* trigonal Ba6Ga10Si12Mo3Pt3 (#156): ML-r2SCAN ωp,min 0.86 eV
* Au2Rh5 (C2/c): ML-r2SCAN ωp,min 3.57 eV
* Ta2TePd3 (P-6m2): ML-r2SCAN+rVV10 ωp,min 2.75 eV
* orthorhombic Ga3InY2 (#69): ML-r2SCAN ωp,min 4.08 eV
* MoNbSi4 (P4/mmm): ML-r2SCAN ωp,min 2.91 eV
* monoclinic ZnNi2La2 (#15): ML-r2SCAN ωp,min 2.28 eV
* EuNi2Sb2 (P-3m1): ML-r2SCAN+rVV10 ωp,min 2.84 eV
* orthorhombic Pd5SnP2 (#71): ML-r2SCAN ωp,min 3.78 eV
* monoclinic W6Ti5Hf (#10): ML-r2SCAN ωp,min 4.10 eV
* monoclinic Ga4Sr3La2 (#14): ML-r2SCAN ωp,min 1.22 eV
* hexagonal Ga5Y (#182): ML-r2SCAN ωp,min 4.37 eV
* Ti2MoAu (P4/mmm): ML-r2SCAN ωp,min 4.23 eV
* monoclinic IrCaLa (#14): ML-r2SCAN ωp,min 1.60 eV
* monoclinic Mg3Li2SiSn3 (#11): ML-r2SCAN ωp,min 2.01 eV
* tetragonal SrRu3Sn4 (#123): ML-r2SCAN ωp,min 2.03 eV
* orthorhombic Sn12Cu3Fe4Mn26Y3 (#25): ML-r2SCAN ωp,min 1.04 eV
* tetragonal Pt4Au3Sb (#139): ML-r2SCAN ωp,min 4.70 eV
* orthorhombic GaMnMg14 (#38): ML-r2SCAN ωp,min 4.71 eV
* Mg4Au (C2/m): ML-r2SCAN ωp,min 5.70 eV
* rhombohedral CaInB2O6 (#148): ML-r2SCAN ωp,min 0.72 eV
* hexagonal Pt2Ti4AsS (#187): ML-r2SCAN ωp,min 2.13 eV
* V2MoMn (P4/mmm): ML-r2SCAN ωp,min 3.38 eV
* hexagonal In4Ag6Sr (#174): ML-r2SCAN ωp,min 5.07 eV
* hexagonal MoMn3Sc2 (#194): ML-r2SCAN ωp,min 1.46 eV